# Output of a DFT surrogate (not first-principles results)

[ML-r2SCAN, quasi-harmonic to first order] Ba₃Al₂(PO₄)₄ (P-1): average linear CTE at 300 K (r2SCAN) = 10 ppm/°C
[ML-r2SCAN+rVV10] F-43m CdS(110) on Ibam Ba2ZnAs2(110), fit 2 (remark: this method failed a lab check): ideal work of separation = 0.8 J/m^2
[ML-r2SCAN+U] Sr2NiGaO6 (P21), (10-1) surface, from the bulk band edges: ionization potential (IP) = 5.8 eV
[ML-r2SCAN and HSE06] CuSr₂F₆ (P4₂/mnm): static relative permittivity = 7
[ML-DFT-r2SCAN] YPd2 (I4/mmm): ρ(300 K) = 8 uOhm cm
[ML-r2SCAN with hybrid band edges] gallium nitride–a-Sm₀.₆Si₀.₄O₀.₃₈N₀.₈₈ interface (remark: a learned potential made the glass; this method failed a lab check; 4f levels left out): conduction band offset of Sm₀.₆Si₀.₄O₀.₃₈N₀.₈₈ with respect to GaN = 1.0 eV
[ML-HSE06 + spin-orbit coupling] InGaP (In fraction 0.4375)/SiGe (Ge fraction 0.9375) interface on Si(001) (remark: this method failed a lab check): valence band offset of In₀.₄₃₇₅Ga₀.₅₆₂₅P with respect to Si₀.₀₆₂₅Ge₀.₉₃₇₅ = -1.0 eV
[ML-r2SCAN and r2SCAN+rVV10] RbKSiSeS2 (C2/m): static relative permittivity = 7
[ML-DFT-r2SCAN] Tb₂BeS₄ (101) surface (Pnma) (remark: 4f levels left out): ionization potential (IP) = 5.9 eV
[ML-r2SCAN+rVV10] CaTe (Pnma), (100) surface, from the bulk band edges: ionization potential (IP) = 4.8 eV
[ML-DFT-r2SCAN] NiWO₄ (Pbcn): hole mass = 3.1 m₀
[an ML model of the study of adsorption in HSE06 (starting from r2SCAN's structures)] Cr₅SiN₂ (001) surface (I4/mcm): E_ads of OH (HSE06) = -0.9 eV
[ML-DFT-r2SCAN] Ho₂CrS₄ (Pca2₁): static relative permittivity = 19
[ML-DFT-r2SCAN] Mg₃Ge₃Au₂B (P-62m): estimated bandgap energy = 0.0 eV
[ML-r2SCAN+rVV10] rhombohedral PdCoO₂(0001) on top of hexagonal molybdenum disulfide (0001), fit 2 (remark: this method failed a lab check): ideal work of separation = 2.2 J/m^2
[ML-r2SCAN+rVV10 with HSE06 band edges] hexagonal LaCu₂(0001) on top of tetragonal zinc germanium phosphide (110) (remark: this method failed a lab check): Schottky barrier height for electrons = 1.0 eV